Surrogate-model predictions for real and hypothetical materials (not simulated directly).

Calculations on Ba2Tb2TiNb2O12 (Fmm2, No. 42) with ML-HSE06 (remark: 4f levels left out) yield an estimated Eg^dir of 4.21 eV.

Calculations on RbInW2O8 (C2/c, No. 15) with ML-PBE0 yield an estimated Eg^dir of 5.91 eV.